Surrogate-model predictions

formula, symmetry, case, theory, remark, result
monoclinic HfO2, P21/c, substitutional W on the Hf sublattice paired with W substituting for Hf, estimated HSE06, shallow levels aren't counted, ε(+4/+3) above the valence band maximum 2.34 eV
4H-SiC, -, Ca_C bound to a nearest-neighbour C vacancy [+2], ML-predicted r2SCAN, -, diffusion barrier 4.81 eV